Machine-learning estimates, not calculations

{"formula": "m-HfO2", "case": "Cr_i-Ni_i pair", "xc": "estimated HSE06", "remark": "shallow levels aren't counted", "ε(0/-1) − E_V [eV]": 4.84}